According to ML-r2SCAN, YTh5 in P-3m1 has a real part of the dielectric function at 633 nm of -17.1.
According to ML-r2SCAN, rhombohedral Y₄IrPd₂ in No. 166 has a real part of the dielectric function at 633 nm of -3.6.
At the ML-r2SCAN level, orthorhombic MgTaB₄ in No. 71 shows a real part of the dielectric function at 633 nm of 2.6.
According to ML-r2SCAN, Cr2IrCa2B2 in Cmmm has a real part of the dielectric function at 633 nm of 3.2.